# Approximate values from a learned model

crystal, symmetry, functional, atomisation energy per atom [eV per atom]
CdCu2SiTe2S2, "Fmm2, No. 42", ML-DFT-r2SCAN, 3.38
Ca2C3, "I-43d, No. 220", ML-DFT-r2SCAN, 5.51
LuY4Te2Se, "P2/m, No. 10", ML-r2SCAN+rVV10, 5.10
La5GeGa2, I4/mcm, ML-DFT-r2SCAN, 4.30
TcTa2Te6, "C2/m, No. 12", ML-r2SCAN+rVV10, 4.61
AlAu4Sc5, "P4/mmm, No. 123", ML-DFT-r2SCAN, 4.55
Ba3WO6, I4/m, ML-DFT-r2SCAN, 6.04
Ti12Sr7Ba2, "P-6, No. 174", ML-DFT-r2SCAN, 3.23
Rh17Ir5Al12, "P-6m2, No. 187", ML-DFT-r2SCAN, 5.78
Ba4Sr2Ca3, C2/m, ML-DFT-r2SCAN, 1.94
Y3CoB, Pm-3m, ML-DFT-r2SCAN, 4.72
PbBi2F12, "P-1, No. 2", ML-r2SCAN+rVV10, 3.42
BaAgSe2O8, "C2/m, No. 12", ML-DFT-r2SCAN, 3.88
Cu4Pd4Sc, "I4/mmm, No. 139", ML-DFT-r2SCAN, 4.33
SnMgSi4O10, "P4/ncc, No. 130", ML-DFT-r2SCAN, 6.01
Nb4Al3, I-43m, ML-DFT-r2SCAN, 5.47
ZnAgNi6, "P4/mmm, No. 123", ML-DFT-r2SCAN, 3.96
ScMn3La3Se8, "R-3m, No. 166", ML-r2SCAN+rVV10, 4.95
Pt9Pd3Ni12Cu8, "Im-3m, No. 229", ML-DFT-r2SCAN, 4.78
La5Mn2Si3AgPd3, P-62m, ML-DFT-r2SCAN, 4.63
ZnSr8P4, "C2/m, No. 12", ML-r2SCAN+rVV10, 3.35
Ba2NbInBiPd6Au3, C2, ML-DFT-r2SCAN, 4.08
AuCo3Fe8, "P4/nmm, No. 129", ML-DFT-r2SCAN, 4.66
PtRbCs5Se2, "Amm2, No. 38", ML-r2SCAN+rVV10, 2.67